A fitted model's guesses for real and hypothetical materials:

ML-r²SCAN run on Sr3Al3TaGe2O14 [P321], at 300 K finished: lattice thermal diffusivity = 1.1 mm²/s
ML-r²SCAN run on Sr3Ti2Si3Sn4P3 [P-6m2] finished: width of hyperbolic range = 0.03 eV